Predictions of a model fitted to DFT for possibly hypothetical materials (not calculations):

44Al₂O₃·39Ga₂O₃·17Ta₂O₅ glass
functional: ML-DFT-r2SCAN
remark: a learned potential made the glass
energy of formation (E_form): -2.77 eV atom⁻¹

Y₂ZnSi₂Se₈ in #160
functional: ML-r2SCAN+rVV10
E_f: -1.10 eV atom⁻¹

Ra2Mo3O10 in C2/m
functional: ML-r2SCAN+U
m_h: 3.17 m0

Co₂W(CN)₈(211) slab in #140, from the bulk band edges
functional: ML-DFT-r2SCAN
valence band maximum below the vacuum level: 5.72 eV

HoNiCu4 in Cmmm, (010) surface
functional: ML-DFT-r2SCAN
work function φ: 3.72 eV

Sc in Al at 400 K
functional: ML-DFT-r2SCAN
free energy of grain boundary segregation: -0.40 eV

P63/mmc MnAs(10-10) on Aea2 Si2CN4(100)
functional: ML-r2SCAN+rVV10 with HSE06 band edges
remark: this method failed a lab check
Schottky barrier Φ_n: 3.33 eV

Zr₀.₅Te₀.₄₁La₀.₀₉O₁.₀₈₁N₀.₅₈₂ glass
functional: ML-r2SCAN+rVV10
remark: a learned potential made the glass
formation energy relative to the pure elements: -2.13 eV atom⁻¹

BiRh(SeO₃)₃ in #19
functional: ML-DFT-r2SCAN
E_f: -0.94 eV atom⁻¹

Mg4Zr2MnPdO12 in R3
functional: ML-GW (G₀W₀@r2SCAN)
estimated electronic band gap: 3.00 eV

Ge₁₃Si₁₂As₁₇Te₄₀Se₁₈ glass
functional: ML-DFT-HSE06
remark: a learned potential made the glass
estimated bandgap without tail states: 1.64 eV

amorphous Ta58Ge23Hf19 oxide
functional: ML-r2SCAN+rVV10
remark: a learned potential made the glass
gravimetric density: 7.03 g/cm³

ScRe₂/Si(110) Schottky junction, with interfacial Bi
functional: ML-DFT-r2SCAN
energy per unit interface area: 0.48 J/m2

NASICON-type NZP
functional: ML-DFT-r2SCAN
E_f: -2.96 eV atom⁻¹

β-tin tetraborate, In(Sn)
functional: ML-r2SCAN with HSE06 band edges
remark: further charges may be stable
E(0/1+) - E_VBM: 1.34 eV

interface between Na(110) and Al₂O₃(112̄0) (corundum structure)
functional: ML-r2SCAN+rVV10
remark: this method failed a lab check
ideal work of separation: 0.78 J/m2